Values estimated by a neural network for known or invented materials (not first-principles results):

When Ca3InSn3 (space group C2/m) is calculated with ML-r2SCAN+rVV10, the bulk modulus B is 42.6 GPa.
When orthorhombic Hg₁₃Cd₂ intermetallic (space group Pmmm) is calculated with ML-r2SCAN, the bulk modulus B is 27.9 GPa.
We ran ML-r2SCAN on monoclinic La₃Ni₂Ge₄ (lanthanum nickel germanide) (space group C2/m) and found that its bulk modulus B is 87 GPa.
When cubic TiV₄O₁₂ (titanium vanadium oxide) (space group P2₁3) is calculated with ML-r2SCAN, the bulk modulus B is 58 GPa.